# Approximate values from a learned model (not simulated directly)

ML-r²SCAN run on Be2W3O8 (space group #186), at 300 K finished: percentage contribution of tunneling to thermal conductivity = 1
ML-r²SCAN+rVV10 run on (001) Cs2AgPCl6 surface (space group #225), from the bulk band edges finished: electron affinity (EA) = 3.2 eV
ML-r²SCAN run on La6Sn2OSc (space group #225) finished: imaginary part of the dielectric constant due to interband transitions at 5 eV = 6.9
ML-r²SCAN run on Mn3MgN (space group #221) finished: lattice vibrational free energy at 298 K = 16 meV per atom
ML-r²SCAN shifted to the HSE06 gap run on BaBi6O4(VO4)4 (space group P-1) finished: long-wavelength birefringence = 0.06
ML-r²SCAN+rVV10 run on Ra12Ba4BiAs3Te10 (space group #160), neutral tellurium vacancy (V_Te) finished: vacancy-induced Δμ_tot = 0.01 μB
ML-r²SCAN with HSE06 band edges run on TaAl3 contact on β-Ga2O3(001) (remark: this method failed a lab check) finished: p-SBH = 4.4 eV
ML-r²SCAN run on RuGeO4 (space group #65), at 300 K finished: median lifetime of heat-carrying phonons = 15 ps
ML-r²SCAN run on Zn6NiP2 (space group #189) finished: elastic stiffness C33 = 128 GPa
ML-r²SCAN with HSE06's shift run on amorphous Zn65Si25Hf10 oxide (remark: a learned potential made the glass; this method failed a lab check) finished: refractive index at a wavelength of 633 nm = 1.84
ML-r²SCAN run on Ag4HgGe2S7 (space group #9) finished: universal anisotropic index = 0.5
ML-r²SCAN+rVV10 shifted to the HSE06 gap run on Sr2Li2Ag8Ge2Te11 (space group P21) finished: c-axis refractive index at 589 nm = 3.5